Neural-network predictions for known or invented materials.

Formula & Symmetry & Functional & Electron polaron effective mass [m_e] \\
\hline
RbZnTaS4 & P21 & ML-r2SCAN & 4 \\
Zn7Co6C6N8 & C2/c & ML-r2SCAN & 1.7 \\
K3Sb2O & Pbam & ML-r2SCAN+rVV10 and r2SCAN & 1.4 \\
Cs6Sn4H18Pb3O25 & P4/nmm & ML-r2SCAN & 1.0 \\
Cs2TeCl6 (cesium hexachlorotellurate) & P-3m1 & ML-r2SCAN+rVV10 and r2SCAN & 1.3 \\
Ba3P2Te6 & R-3c & ML-r2SCAN+rVV10 and r2SCAN & 1.1 \\
CaSeO4 & Cmcm & ML-r2SCAN & 1.0 \\
TlTmS2 & R-3m & ML-r2SCAN+rVV10 and r2SCAN & 1.4 \\
PdGeSeS2 & C2/m & ML-r2SCAN+rVV10 and r2SCAN & 0.5 \\
LiIrTl2H6 & P-3m1 & ML-r2SCAN & 0.9 \\
Ca7Zr(BO3)6 & R-3 & ML-r2SCAN & 10 \\
ZnSiAsP & Cc & ML-r2SCAN & 0.35 \\
BaScTlS3 & Cmcm & ML-r2SCAN & 1.6 \\
Al7GaP8 & F-43m & ML-r2SCAN+rVV10 and r2SCAN & 0.37 \\
CaHo2S4 & P42/m & ML-r2SCAN & 0.8 \\
CsTh2As3 & P-3m1 & ML-r2SCAN+rVV10 and r2SCAN & 0.6 \\
SrB2O4 & R3c & ML-r2SCAN & 1.1 \\
Rb6AlGaAs2P2 & P-1 & ML-r2SCAN & 0.33 \\
PbTcO4 & I41/a & ML-r2SCAN & 2.5 \\
Sc3WO6(AlO3) & P63 & ML-r2SCAN & 9 \\
Ca2GaSbO6 & R3 & ML-r2SCAN & 0.5 \\
Hg2CdO2(SeO4) & P-1 & ML-r2SCAN & 0.6 \\
Ca2Si6HgO15 & Pbam & ML-r2SCAN & 1.1 \\
CuHgYSe3 & Cm & ML-r2SCAN+rVV10 and r2SCAN & 0.21 \\
AgBiP2S6 & P-1 & ML-r2SCAN+rVV10 and r2SCAN & 0.6 \\
Ba3GaS4I & Pnma & ML-r2SCAN+rVV10 and r2SCAN & 1.1 \\
Ca3GeSe4 & P4/mmm & ML-r2SCAN+rVV10 and r2SCAN & 0.27 \\
Bi2MoO6 & P21 & ML-r2SCAN & 4 \\
Ba10Sr5Te9O42 & P2 & ML-r2SCAN & 1.2 \\
Sr2(SO4)F2 & C2/c & ML-r2SCAN & 1.2 \\
SrAgSeF & P4/nmm & ML-r2SCAN & 0.4 \\
CaLaO(BO3) & Ccc2 & ML-r2SCAN & 1.6 \\